Calculated results with some random noise added

Calculations on the In_Hf–Sr_Hf center in monoclinic hafnium oxide with approximate HSE06 hybrid DFT yield a binding energy of the complex for Fermi energy at mid-gap (positive means attraction) of -0.58 eV. With approximate HSE06 hybrid DFT, we obtain for the V_C–H_i center in 3C-silicon carbide a (0/+) charge transition level above the VBM of 1.91 eV. Calculations on the C_O–Ca_Zr center in m-zirconia with approximate HSE06 hybrid DFT (remark: the host may rearrange around C_O–Ca_Zr(+1)) yield a (-/+) charge transition level above the VBM of 2.64 eV. With approximate HSE06 hybrid DFT, we obtain for the B_Ga–Li_i center in zinc-blende gallium arsenide a binding energy of the complex for Fermi energy at mid-gap (positive means attraction) of 0.25 eV. With approximate HSE06 hybrid DFT, we obtain for interstitial H next to interstitial O in α-Al2O3 (R-3c) a binding energy of the complex for H_i^{+} + O_i^{0} → (H_i–O_i)^{+} (positive means attraction) of 0.46 eV.